Estimates from a network trained on simulations for real and hypothetical materials (not simulated directly)

When Co1 Mo1 O6 Po1 [No. 18] is calculated with ML-r2SCAN+U, the bulk modulus B0 is 80 GPa.
We ran ML-r2SCAN+rVV10 with HSE06 band edges on a rhombohedral Bi2Se3(0001)/orthorhombic GeF2(101) heterostructure and found that its valence band offset of Bi2Se3 with respect to GeF2 is 1.29 eV.
When cubic SrMg(111) grown on cubic SrTiO3(100) is calculated with ML-r2SCAN+rVV10 (remark: this method failed a lab check), the ideal work of separation (W_sep) is 2.23 J/m^2.
When Cd4 Mg1 Se5 [No. 119] is calculated with ML-DFT-r2SCAN, the clamped-ion permittivity ε∞ computed with the r2SCAN functional is 5.91.
We ran ML-DFT-r2SCAN on amorphous Si84Y16 oxide (remark: a learned potential made the glass) and found that its energy of formation (E_form) is -3.04 eV atom⁻¹.
We ran ML-r2SCAN+U on O4 V1 Zr1 [No. 5] and found that its electron effective mass m* is 2.70 m_0.
When P4/nmm ZrS(001) on F-43m ZnS(100) is calculated with ML-r2SCAN+rVV10 with HSE06 band edges (remark: this method failed a lab check), the ΦBn is 1.14 eV.
We ran ML-r2SCAN+rVV10 with HSE06 band edges on HfN(100)/1L-MoSSe (Se side down) (remark: this method failed a lab check) and found that its ΦBn is 0.40 eV.
We ran ML-DD-RSH-CAM on a Ru_Np center in Np2 O12 Ti1 Y2 Zn2 [No. 1] (remark: further charges may be stable) and found that its charge-state transition level (+/0) referenced to the VBM is 1.57 eV.
We ran an ML model of a learned potential on a-S-Sb-Au-Se (18 at.% Sb, 17 at.% Au and 14 at.% Se, balance S) and found that its volumetric mass density is 4.34 g/cm^3.
When In2AsP(110) with a CaSn3 overlayer is calculated with ML-r2SCAN with HSE06 band edges (remark: this method failed a lab check), the ΦBn is -0.17 eV.
When Br3 Fr2 I3 Np2 [No. 12] is calculated with ML-r2SCAN+U+rVV10, the electron effective mass m* is 1.39 m_0.
When Nb1 Ni16 P4 Zn3 [No. 6] is calculated with ML-DFT-r2SCAN, the predicted band gap is 0.00 eV.
We ran ML-r2SCAN+rVV10 on hexagonal MoN(10-10) grown on orthorhombic Ag2SO4(011) (remark: this method failed a lab check) and found that its ideal work of separation (W_sep) is 1.70 J/m^2.
When a Pm_Ag center in silver indium oxide [No. 166] is calculated with ML-DFT-HSE06 (remark: further charges may be stable; 4f levels left out), the charge-state transition level (+/0) referenced to the VBM is 1.57 eV.
When As on S's site in Cu2WS4 [I-42m] is calculated with ML-DFT-HSE06 (remark: further charges may be stable), the charge-state transition level (+/0) referenced to the VBM is 0.19 eV.
We ran ML-DFT-r2SCAN on SiO2/HfO2 (amorphous, oxide dipole layer with Th/Mg = 75/25) (remark: a learned potential made the glass; this method failed a lab check; the HfO2 is largely crystalline) and found that its threshold-voltage change (ΔVTH) is -0.387 V.
When Ga3 N4 Y1 [No. 194] is calculated with ML-DFT-HSE06, the predicted band gap is 2.01 eV.
We ran ML-DFT-r2SCAN on Cu2 Nb1 S4 Tl1 [No. 40] and found that its electron effective mass m* is 1.73 m_0.
We ran ML-DFT-HSE06 on a-S-Si-Ge (16 at.% Si and 13 at.% Ge, balance S) (remark: a learned potential made the glass) and found that its predicted band gap (tail states excluded) is 3.33 eV.
When N2 Sc4 Zr1 [No. 71] is calculated with ML-DFT-r2SCAN, the Drude plasma frequency is 2.65 eV.
We ran ML-DFT-r2SCAN on Al1 Hf1 O6 V1 [No. 7] and found that its predicted band gap is 1.80 eV.
When amorphous Sb29In12Se59 is calculated with ML-r2SCAN+rVV10 (remark: a learned potential made the glass), the volumetric mass density is 5.34 g/cm^3.
We ran ML-DFT-r2SCAN on Ba1 Ir3 Sn2(0001) [No. 191] and found that its workfunction is 3.73 eV.